Estimates for ideal, clean interfaces

ML-estimated r²SCAN+rVV10 run on P63/mmc Dy(0001) on R-3m Sr3V2O8(0001) (remark: this method failed a lab check: work of separation) finished: work of separation per unit area = 1.3 J/m2
ML-estimated r²SCAN+rVV10 run on Pt3Sn(111) on scheelite-structured CaWO4(001) (remark: this method failed a lab check: a work of adhesion's change between two substrates) finished: interface separation energy = 0.49 J/m2
ML-estimated r²SCAN+rVV10 run on Al(001) on TaN-terminated TaN(10−11) (tungsten carbide type) (remark: this method has passed no lab check, and failed one on pairs that react) finished: interface separation energy = 3.03 J/m2
ML-estimated r²SCAN+rVV10 run on ZnTe(110)/CaSe(100) finished: work of separation per unit area = 0.39 J/m2
ML-estimated r²SCAN+rVV10 run on Im-3m Nb(100) on P-3m1 SrMg2Bi2(0001) (remark: this method failed a lab check: work of separation) finished: work of separation per unit area = 2.05 J/m2
ML-estimated r²SCAN+rVV10 run on Ga(010) on Li2SiO3(100) (lithium metasilicate structure) (remark: this method failed a lab check: a work of adhesion's change between two substrates) finished: interface separation energy = 0.28 J/m2
ML-estimated r²SCAN+rVV10 run on P63/mcm Ti5Si3(0001) on P63/mmc Zr(10-11) finished: work of separation per unit area = 3.55 J/m2
ML-estimated r²SCAN+rVV10 run on Ge2Sb2Te5(0001)/rhombohedral Ga2O3(0001) finished: work of separation per unit area = 0.41 J/m2
ML-estimated r²SCAN+rVV10 run on Pa-3 MgSe2(110) on I4/mmm Ba2ZrO4(110) finished: work of separation per unit area = 1.1 J/m2
ML-estimated r²SCAN+rVV10 run on P42/mnm MoO2(001) on P4/nmm Ta2Se(001) finished: work of separation per unit area = 1.08 J/m2
ML-estimated r²SCAN+rVV10 run on VB(010)/MgGeO3(110) (remark: this method failed a lab check: work of separation) finished: work of separation per unit area = 1.99 J/m2
ML-estimated r²SCAN+rVV10 run on YPd3(111)/FeNi3(111) finished: work of separation per unit area = 3.4 J/m2
ML-estimated r²SCAN+rVV10 run on Hf2S(0001)/SiO2(101) [P4_12_12] (remark: this method failed a lab check: work of separation) finished: work of separation per unit area = 3.04 J/m2
ML-estimated r²SCAN+rVV10 run on MgAu(110)/ZrRu(100) finished: work of separation per unit area = 3 J/m2
ML-estimated r²SCAN+rVV10 run on YPO4(100)/Rb2SnCl6(111) finished: work of separation per unit area = 0.57 J/m2
ML-estimated r²SCAN+rVV10 run on Pm-3m PrHg(111) on Fm-3m ThN(111) finished: work of separation per unit area = 1.98 J/m2